Values estimated by a neural network for known or invented materials (not simulated directly).

* UTi$_{2}$N$_{3}$ (space group Pnma, #62): ML-r2SCAN meta-GGA shear modulus 146 GPa
* CaIr$_{4}$ (space group I4/m, #87): ML-r2SCAN meta-GGA shear modulus 89 GPa